compound, symmetry, functional, predicted bandgap energy [eV]
monoclinic GaP2Te4, C2/m, ML-HSE06 hybrid DFT, 0.00
Li5H4F, R-3m, ML-HSE06 hybrid DFT, 4.73
BaY2S4, I41/amd, ML-HSE06 hybrid DFT, 2.82
La3O4, I-43d, ML-HSE06 hybrid DFT, 0.00
triclinic C4H14Br4N2Sn, P-1, ML-HSE06 hybrid DFT, 3.60
orthorhombic AlCd2SbTe2, Cmc2_1, ML-HSE06 hybrid DFT, 1.73
rhombohedral aluminum thallium molybdenum fluoride AlTlMo2F18, R-3, ML-HSE06 hybrid DFT, 4.79
triclinic Si10H16N2S4, P-1, ML-HSE06 hybrid DFT, 3.96
rhombohedral YLaBr2Cl4, R32, ML-HSE06 hybrid DFT, 5.70
Al3O3(PO4), Pnma, ML-G0W0 with spin-orbit coupling, 8.76
tetragonal calcium rhodium arsenide Ca8RhAs5, I-4, ML-HSE06 hybrid DFT, 0.95
tetragonal calcium rhodium zinc germanide Ca2Rh4Zn3Ge, P-4m2, ML-HSE06 hybrid DFT, 0.00
orthorhombic lithium nickel phosphide Li3NiP2, Pmc2_1, ML-HSE06 hybrid DFT, 0.00
orthorhombic francium cadmium iron oxide FrCd4Fe2O9, Fmm2, ML-HSE06 hybrid DFT, 0.27
triclinic Be4Na4AsP3, P-1, ML-HSE06 hybrid DFT, 2.25
triclinic InTlP2S6, P-1, ML-HSE06 hybrid DFT, 2.75